Estimates for ideal, clean interfaces

## hexagonal HfB2(0001) grown on pyrite-type PdSb2(111)
ML-predicted r2SCAN+rVV10 results
interfacial work of separation: 3.69 J m⁻²

## orthorhombic CuTe(001) grown on cubic ZnS(111)A
ML-predicted r2SCAN+rVV10 results
remark: this method failed a lab check: work of separation
interfacial work of separation: 0.28 J m⁻²

## I4/mcm Ir3Si(110) on Fm-3m AcH2(110)
ML-predicted r2SCAN+rVV10 results
interfacial work of separation: 2.96 J m⁻²

## monoclinic ScAl3N4(010) [wurtzite (11-20)] grown on trigonal GeO2(10-10)
ML-predicted r2SCAN+rVV10 results
interfacial work of separation: 2.91 J m⁻²

## GeO2(100) (rutile type) with a Na(110) overlayer
ML-predicted r2SCAN+rVV10 results
remark: this method failed a lab check: a work of adhesion's change between two substrates
interfacial work of separation: 1.43 J m⁻²

## P4/mmm PdHg(101) on P6/mmm YSi2(11-20)
ML-predicted r2SCAN+rVV10 results
interfacial work of separation: 1.97 J m⁻²

## orthorhombic ZrGe2(010) grown on L12 VRh3(111)
ML-predicted r2SCAN+rVV10 results
interfacial work of separation: 3.89 J m⁻²

## P41212 SiO2(001) on Pnma Sr2Ge(100)
ML-predicted r2SCAN+rVV10 results
interfacial work of separation: 2.62 J m⁻²

## tetragonal Mo3B2(201) grown on hexagonal WSe2(0001)
ML-predicted r2SCAN+rVV10 results
remark: this method failed a lab check: work of separation
interfacial work of separation: 0.86 J m⁻²

## tetragonal Zr2Ni(101) grown on hexagonal YCu5(10-10)
ML-predicted r2SCAN+rVV10 results
interfacial work of separation: 3.35 J m⁻²

## fcc Cu(110) grown on tetragonal InBi(102)
ML-predicted r2SCAN+rVV10 results
interfacial work of separation: 1.69 J m⁻²

## SiO2(100) (rutile type) with a Pd(111) overlayer
ML-predicted r2SCAN+rVV10 results
remark: this method failed a lab check: a work of adhesion's change between two substrates
interfacial work of separation: 0.5 J m⁻²

## cubic Si(110) grown on cubic Mg2Sn(110)
ML-predicted r2SCAN+rVV10 results
interfacial work of separation: 1.52 J m⁻²

## Pnma ZrPtGe(001) on I4/mmm Ba2PbO4(110)
ML-predicted r2SCAN+rVV10 results
remark: this method failed a lab check: work of separation
interfacial work of separation: 2.45 J m⁻²

## cubic Fe3O4(100) grown on tetragonal YSi2(001)
ML-predicted r2SCAN+rVV10 results
interfacial work of separation: 1.48 J m⁻²

## tetragonal CdSiAs2(110) grown on orthorhombic Sr2Sn(001)
ML-predicted r2SCAN+rVV10 results
interfacial work of separation: 1.14 J m⁻²

## C40 TaGe2(10-11) grown on hexagonal LaZn5(10-10)
ML-predicted r2SCAN+rVV10 results
interfacial work of separation: 2.67 J m⁻²

## cubic antiperovskite K3AuO(110) grown on ferroelectric orthorhombic ZrO2(110)
ML-predicted r2SCAN+rVV10 results
interfacial work of separation: 1.09 J m⁻²

## hexagonal CuS(0001) grown on hexagonal Hf3Al3C5(0001)
ML-predicted r2SCAN+rVV10 results
interfacial work of separation: 2.69 J m⁻²

## cubic GaAs(100) grown on rhombohedral LaCuO2(01-12)
ML-predicted r2SCAN+rVV10 results
interfacial work of separation: 0.96 J m⁻²

## fcc Cu(111) grown on cubic ScNiSb(110)
ML-predicted r2SCAN+rVV10 results
remark: this method failed a lab check: work of separation
interfacial work of separation: 2.46 J m⁻²

## fcc Cu(100) grown on tetragonal BiOI(001)
ML-predicted r2SCAN+rVV10 results
remark: this method failed a lab check: work of separation
interfacial work of separation: 0.6 J m⁻²

## monoclinic CoGe(100) grown on trigonal HfS2(0001)
ML-predicted r2SCAN+rVV10 results
remark: this method failed a lab check: work of separation
interfacial work of separation: 0.62 J m⁻²

## body-centered tetragonal In(101) grown on monoclinic MoO2(100)
ML-predicted r2SCAN+rVV10 results
interfacial work of separation: 0.79 J m⁻²